# Properties predicted by machine learning

formula	space group	theory	bulk modulus [GPa]
Mn₄TaPd₃	Pmmm	ML-r2SCAN	137
Li2NbV2Ru2W	P4/mmm	ML-r2SCAN	136